At the ML-r²SCAN+U level, Mg$_{3}$Mn$_{3}$Nb$_{6}$O$_{32}$Ta$_{5}$ [Cmmm] shows a spacing of the two lowest conduction bands in the spin channel of the CBM of 0.04 eV.
At the ML-r²SCAN+rVV10 level, Cs$_{2}$Li$_{2}$NpS$_{4}$ [C2/m] shows a spacing of the two lowest conduction bands in the spin channel of the CBM of 0.04 eV.
According to ML-r²SCAN+U, MnO$_{24}$P$_{6}$Te$_{2}$V$_{3}$ [P1] has a spacing of the two lowest conduction bands in the spin channel of the CBM of 0.08 eV.
According to ML-r²SCAN+U, Fr8CsRb3Mo4F24 [P-1] has a spacing of the two lowest conduction bands in the spin channel of the CBM of 0.72 eV.
According to ML-r²SCAN+rVV10, Br$_{3}$CaCl$_{3}$Pu [P2$_{1}$/c] has a spacing of the two lowest conduction bands in the spin channel of the CBM of 0.01 eV.
At the ML-r²SCAN+U level, Au2Mn3V3O12 [C2/c] shows a spacing of the two lowest conduction bands in the spin channel of the CBM of 0.02 eV.
At the ML-r²SCAN+U level, Fe2O(NO3)4 [C2/c] shows a spacing of the two lowest conduction bands in the spin channel of the CBM of 0.01 eV.
According to ML-r2SCAN, CrSe$_{6}$Tb$_{3}$ [Pnnm] has a spacing of the two lowest conduction bands in the spin channel of the CBM of 0.28 eV.
According to ML-r²SCAN+U, MgMnNd$_{2}$O$_{6}$ [R$\bar{3}$] has a spacing of the two lowest conduction bands in the spin channel of the CBM of 0.15 eV.
According to ML-r²SCAN+U, CuMn$_{4}$O$_{8}$ [C2/m] has a spacing of the two lowest conduction bands in the spin channel of the CBM of 0.37 eV.
According to ML-r2SCAN, Ce3AgGeTe7 [P6_3, No. 173] has a spacing of the two lowest conduction bands in the spin channel of the CBM of 0.01 eV.
At the ML-r²SCAN+rVV10 level, CoH$_{12}$N$_{2}$O$_{4}$S$_{11}$ [P$\bar{1}$] shows a spacing of the two lowest conduction bands in the spin channel of the CBM of 0.16 eV.